## Hf4CuSi4 deposited on 4H-SiC (000-1)
ML-r2SCAN meta-GGA results
interfacial energy per unit area (γ_int): 1.7 J m⁻²

## CaSi deposited on InGaP2 (110)
ML-r2SCAN meta-GGA results
interfacial energy per unit area (γ_int): -0.5 J m⁻²

## ZrRuSi deposited on Si (111), with segregated Pt
ML-r2SCAN meta-GGA results
interfacial energy per unit area (γ_int): 0.3 J m⁻²

## NbCr2 deposited on AlN (0001)
ML-r2SCAN meta-GGA results
interfacial energy per unit area (γ_int): 2.7 J m⁻²

## ZrRu2 deposited on GaN (000-1)
ML-r2SCAN meta-GGA results
interfacial energy per unit area (γ_int): 0.5 J m⁻²

## RhAs deposited on AlGaAs2 (001)
ML-r2SCAN meta-GGA results
interfacial energy per unit area (γ_int): 0.8 J m⁻²

## PtCoO2 deposited on ZnS (001)
ML-r2SCAN meta-GGA results
interfacial energy per unit area (γ_int): -1.0 J m⁻²

## Co2Si on diamond(111)
ML-r2SCAN meta-GGA results
interfacial energy per unit area (γ_int): 3.6 J m⁻²

## VB2 deposited on InAlP2 (110)
ML-r2SCAN meta-GGA results
interfacial energy per unit area (γ_int): 1.6 J m⁻²

## Y3Si5 on ZnO(10-10)
ML-r2SCAN meta-GGA results
interfacial energy per unit area (γ_int): -3.0 J m⁻²

## WN deposited on GaAs (110)
ML-r2SCAN meta-GGA results
interfacial energy per unit area (γ_int): -0.8 J m⁻²

## ZrN deposited on GaN (0001)
ML-r2SCAN meta-GGA results
interfacial energy per unit area (γ_int): 0.7 J m⁻²